## Cu6Se11 in P-1, No. 2
ML-r2SCAN+U results
estimated band gap Eg: 0.00 eV